Estimates for ideal, clean interfaces

ML-predicted r2SCAN+rVV10 gives the zirconia(100) (Pca2<sub>1</sub>)/hafnium oxide (010) (Pbca) interface an ideal work of separation (W<sub>sep</sub>) of 3.62 J/m2.

ML-predicted r2SCAN+rVV10 predicts that titanium nitride (001) in contact with molybdenum diboride (10−14) (remark: this method has passed no lab check, and failed one on pairs that react) has a separation work of 2.09 J/m2.

ML-predicted r2SCAN+rVV10 predicts that the magnesium antimonide (10-11) (P-3m1)/TaVO<sub>5</sub>(100) (Pnma) interface has an ideal work of separation (W<sub>sep</sub>) of 0.66 J/m2.

ML-predicted r2SCAN+rVV10 gives the thallium hexachloroplatinate (100) (Fm-3m)/HgCdO<sub>2</sub>(11-1) (C2/m) interface an ideal work of separation (W<sub>sep</sub>) of 0.43 J/m2.

ML-predicted r2SCAN+rVV10 gives the Hf<sub>3</sub>Te<sub>2</sub>(001) (I4/mmm)/CZTS(100) (I-4) interface (remark: this method failed a lab check: work of separation) an ideal work of separation (W<sub>sep</sub>) of 0.58 J/m2.

ML-predicted r2SCAN+rVV10 predicts that the Pd<sub>20</sub>Te<sub>7</sub>(01-12) (R-3)/CuAu(001) (P4/mmm) interface has an ideal work of separation (W<sub>sep</sub>) of 2.89 J/m2.

ML-predicted r2SCAN+rVV10 predicts that the potassium tetrachloroplatinate (100) (P4/mmm)/RbHoS<sub>2</sub>(0001) (R-3m) interface has an ideal work of separation (W<sub>sep</sub>) of 0.76 J/m2.

ML-predicted r2SCAN+rVV10 predicts that P63/mmc Nb4AlC3(0001) on P63/mmc WSe2(0001) (remark: this method failed a lab check: work of separation) has an ideal work of separation (W<sub>sep</sub>) of 1.22 J/m2.

ML-predicted r2SCAN+rVV10 gives the palladium silicide (10-10) (P-62m)/yttrium oxyorthogermanate (10-1) (C2/c) interface (remark: this method failed a lab check: work of separation) an ideal work of separation (W<sub>sep</sub>) of 1.08 J/m2.

ML-predicted r2SCAN+rVV10 predicts that the calcium manganite (010) (Pnma)/GeAsSe(001) (Pnna) interface has an ideal work of separation (W<sub>sep</sub>) of 0.68 J/m2.

ML-predicted r2SCAN+rVV10 predicts that the titanium trisulfide (001) (P2<sub>1</sub>/m)/lead fluoride (110) (Fm-3m) interface has an ideal work of separation (W<sub>sep</sub>) of 0.29 J/m2.

ML-predicted r2SCAN+rVV10 gives Pm-3n Nb3Au(100) on Pm-3m HfRu(110) an ideal work of separation (W<sub>sep</sub>) of 4.15 J/m2.

ML-predicted r2SCAN+rVV10 gives the SrSn(001) (Cmcm)/neodymium antimonide (100) (Fm-3m) interface an ideal work of separation (W<sub>sep</sub>) of 0.84 J/m2.

ML-predicted r2SCAN+rVV10 gives the neodymium monoselenide (100) (Fm-3m)/scandium trialuminide (100) (Pm-3m) interface an ideal work of separation (W<sub>sep</sub>) of 1.93 J/m2.

ML-predicted r2SCAN+rVV10 predicts that the tungsten mononitride (10-10) (P-6m2)/zinc ferrite (100) (Fd-3m) interface (remark: this method failed a lab check: work of separation) has an ideal work of separation (W<sub>sep</sub>) of 2 J/m2.

ML-predicted r2SCAN+rVV10 gives the ZrRu(111) (Pm-3m)/gallium germanium telluride (0001) (R-3m) interface (remark: this method failed a lab check: work of separation) an ideal work of separation (W<sub>sep</sub>) of 1.94 J/m2.

ML-predicted r2SCAN+rVV10 gives C2/m CuAl(10-1) on I4/mmm K2MgH4(001) (remark: this method failed a lab check: work of separation) an ideal work of separation (W<sub>sep</sub>) of 0.93 J/m2.

ML-predicted r2SCAN+rVV10 gives P63/mmc Ru(0001) on P-3m1 SrMg2Sb2(10-11) (remark: this method failed a lab check: work of separation) an ideal work of separation (W<sub>sep</sub>) of 1.79 J/m2.

ML-predicted r2SCAN+rVV10 gives the VRh<sub>3</sub>(100) (Pm-3m)/lanthanum(100) (Fm-3m) interface an ideal work of separation (W<sub>sep</sub>) of 3.84 J/m2.

ML-predicted r2SCAN+rVV10 gives C2/m Nb2Se(001) on P21/m Zn3Mo2O9(101) (remark: this method failed a lab check: work of separation) an ideal work of separation (W<sub>sep</sub>) of 0.7 J/m2.

ML-predicted r2SCAN+rVV10 predicts that Fm-3m HfC(100) on Pm-3m BaSnO3(100) (remark: this method failed a lab check: work of separation) has an ideal work of separation (W<sub>sep</sub>) of 1.62 J/m2.

ML-predicted r2SCAN+rVV10 predicts that the RbSmS<sub>2</sub>(0001) (R-3m)/lead fluorobromide (001) (P4/nmm) interface has an ideal work of separation (W<sub>sep</sub>) of 0.2 J/m2.

ML-predicted r2SCAN+rVV10 gives the iron platinum (001) (P4/mmm)/arsenic pentoxide (100) (P2<sub>1</sub>2<sub>1</sub>2<sub>1</sub>) interface (remark: this method failed a lab check: work of separation) an ideal work of separation (W<sub>sep</sub>) of 2.88 J/m2.

ML-predicted r2SCAN+rVV10 predicts that the silver gallium telluride (101) (I-42d)/barium fluoride (111) (Fm-3m) interface has an ideal work of separation (W<sub>sep</sub>) of 0.35 J/m2.